Na₃LuF₆ in P2₁/c, (011) facet by ML-r2SCAN => ionization energy 7.5 eV
ordered PdSn₀.₅Ge₀.₅ in P2₁/m, neutral missing palladium atom (v(Pd)), Pd-rich regime by ML-r2SCAN => defect formation energy 1.5 eV
amorphous Si₂₈.₁Ca₇.₂Zr₄.₈O₃₃.₅N₂₆.₃ by ML-r2SCAN (remark: a learned potential made the glass) => static dielectric constant 10
Ca₂Sc₆Si₄PbN₁₀ in P2 by ML-r2SCAN => bulk modulus 145 GPa
Ta₂Mn in Im3̄m by ML-r2SCAN => plasma frequency 5.5 eV
BaMgOSe in Cmcm by ML-HSE06 => electronic permittivity 4.4
AlAs₁₋ₓSbₓ (x = 0.0625)–AlₓGa₁₋ₓAs (x = 0.8125) heterointerface (substrate: Si(110)) by ML-HSE06 + SOC (remark: this method failed a lab check) => hole barrier from the first layer into the second 0.1 eV
HgCd₂S₃ in Cc, mercury antisite on the cadmium site (Hg(Cd)), under the most favorable growth conditions for the defect by ML-r2SCAN+rVV10 with HSE06 band edges (remark: further charges may be stable) => formation energy with Fermi level in mid gap 0.1 eV
LaGe₃ in Cmcm, (021) facet by ML-r2SCAN+rVV10 => surface energy 0.9 J/m2
In₀.₃₇₅Ga₀.₆₂₅As₀.₆₈₇₅Sb₀.₃₁₂₅–Zn₀.₂₅Cd₀.₃₁₂₅Mg₀.₄₃₇₅S₀.₇₅Se₀.₂₅ heterointerface (substrate: InP(001)) by ML-HSE06 + SOC (remark: this method failed a lab check) => electron barrier from the first layer into the second 0.4 eV
a-Mg₀.₈Y₀.₂O₁.₁ deposited on 4H-SiC by ML-r2SCAN with hybrid band edges (remark: a learned potential made the glass; this method failed a lab check) => electron barrier -0.1 eV
amorphous La-Cu-N (23 at.% Cu and 20 at.% N, balance La) by ML-r2SCAN (remark: a learned potential made the glass) => density 6.5 g/cm³
amorphous Se-Nb-Te-In (14 at.% Nb, 12 at.% Te and 9 at.% In, balance Se) by ML-r2SCAN+rVV10 (remark: a learned potential made the glass) => Young's modulus 23 GPa
Cu₃Au(111)/bixbyite-type In₂O₃(110) by ML-r2SCAN+rVV10 (remark: this method failed a lab check) => work of separation 1.5 J/m²
Lu₄Sc₂Si₁₂Ni₅W₄ in Cmmm, neutral missing nickel atom (v(Ni)), Ni-rich regime by ML-r2SCAN => defect formation energy 1.8 eV
Zr(0001) on LaInO3(100) (orthorhombic perovskite structure) by ML-r2SCAN+rVV10 with HSE06 band edges => electron barrier 0.6 eV